Predictions of a model fitted to DFT for real and hypothetical materials (not first-principles results)

With ML-HSE, we obtain for Sr_As in ordered In₀.₁₂₅Al₀.₈₇₅As in F-43m (remark: further charges may be stable) a transition level above valence band (0/-1) of 1.3 eV.
With ML-HSE, we obtain for Co_Hf in Cl₄Hf in P2₁/c (remark: further charges may be stable) a transition level above valence band (0/-1) of 1.3 eV.
Calculations on Se on O's site in Y2ScInO8 in P-1 with ML-r2SCAN with HSE06 band edges (remark: further charges may be stable) yield a transition level above valence band (0/-1) of 3.5 eV.
With ML-r2SCAN+rVV10 with HSE06 band edges, we obtain for Ni on Mg's site in MgCd2Te3 in Cc (remark: further charges may be stable) a transition level above valence band (0/-1) of 1.4 eV.
With ML-HSE, we obtain for Sb vacancy in Be2SnSiSb4 in I-4 (remark: further charges may be stable) a transition level above valence band (0/-1) of 0.4 eV.
With ML-r2SCAN+rVV10 with HSE06 band edges, we obtain for Vac_Sb in CaMn₂Sb₂ in P-3m1 (remark: further charges may be stable) a transition level above valence band (0/-1) of 0.7 eV.
Calculations on Vac_Ba in Ba₂N₈Sn₅ in Pmn2₁ with ML-HSE (remark: further charges may be stable) yield a transition level above valence band (0/-1) of 0.7 eV.
With ML-HSE, we obtain for Sn_In in Ca₃In₂O₁₂Si₃ in Ia-3d (remark: further charges may be stable) a transition level above valence band (0/-1) of 4.9 eV.